Machine-learning estimates, not calculations

formula & method & remark & work per unit area to separate the interface into two free surfaces [J m-2] \\
\hline
NiAl(111) [Pm-3m]/Fe₃Al₂Si₄(010) [Cmcm] stack & surrogate r2SCAN+rVV10 & - & 3.65 \\
ScGe(111) [Cmcm]/Nd(0001) [P6₃/mmc] stack & surrogate r2SCAN+rVV10 & - & 2.05 \\
YPt₂(100) [Fd-3m]/Ag₂ZnSnS₄(001) [I-42m] stack & surrogate r2SCAN+rVV10 & this method failed a lab check: work of separation & 2.19 \\
P6/mmm MgB2(10-11) on Fm-3m SnTe(110) & surrogate r2SCAN+rVV10 & this method failed a lab check: work of separation & 1.23 \\
Ca₂Ge(100) [Pnma]/Ga₂O₃(0001) [R-3c] stack & surrogate r2SCAN+rVV10 & - & 2.53 \\
W₂C(010) [Pbcn]/LaAlO₃(10-11) [R-3c] stack & surrogate r2SCAN+rVV10 & this method failed a lab check: work of separation & 2.25 \\
BaTiF₆(10-10) [R-3m]/CaGeN₂(110) [I-42d] stack & surrogate r2SCAN+rVV10 & - & 1.05 \\
Ti₃B₄(001) [Immm]/ScPO₄(110) [I4₁/amd] stack & surrogate r2SCAN+rVV10 & this method failed a lab check: work of separation & 1.6 \\